Estimated by a model fitted to DFT

## monoclinic HfO2, nearest-neighbour pair of an extra H atom between lattice sites and the Fe_i defect
ML-estimated HSE06 results
binding energy (attraction positive) for Fe_i(-2) + H_i(-1) → Fe_i–H_i(-3): -0.01 eV